compound; symmetry; method; daylight transmission at 10 nm thickness [%]
Ag2VMg3Y3; P3m1, no. 156; ML-r2SCAN; 31
Ga4Sc3Ca; P4/mmm, no. 123; ML-r2SCAN; 19
Pt3Fe4ZnMg16; P-42m, no. 111; ML-r2SCAN; 23
Ag2AsSb3; Cmmm; ML-r2SCAN; 18
V5Cu2La4; C2/m, no. 12; ML-r2SCAN; 19
niobium subnitride (Nb2N); P-31m, no. 162; ML-r2SCAN; 18
Pd2HfLa2; P4/mbm, no. 127; ML-r2SCAN; 28
Sr2Rh3P2; C2/m; ML-r2SCAN; 35
Al2Rh2Ca; I4/mmm, no. 139; ML-r2SCAN; 28
Hf4Zr2CrB6Pb2C3; Pmm2, no. 25; ML-r2SCAN; 26
Tm8SiP6; Fm-3m, no. 225; ML-r2SCAN; 46
GaPd2Sr2; C2/c, no. 15; ML-r2SCAN; 37
Mg2PdPt3Au; Pmm2; ML-r2SCAN; 25
Zn2Au3Sr3; Cmcm, no. 63; ML-r2SCAN; 36
Ca2SrPd4Sb3; P-4m2; ML-r2SCAN+rVV10; 43
Cu8YSr7O16; I4/mmm, no. 139; ML-r2SCAN+U; 83